Surrogate-model predictions for real and hypothetical materials (not simulated directly).

[ML-HSE06+SOC] gallium arsenide/In0.375Al0.625As0.75P0.25 heterostructure grown on InP(110) (remark: this method failed a lab check): valence-band offset (GaAs minus In0.375Al0.625As0.75P0.25) = 0.47 eV